These calculated values have been blurred a little, so none is exact

- alpha-Al2O3 [R-3c], La on Al's site next to a vacancy of Al: approximate HSE06 (remark: La_Al–v_Al(-3) may not be converged; La_Al–v_Al can rearrange into a lower defect) (-/3-) transition level below the conduction band 5.93 eV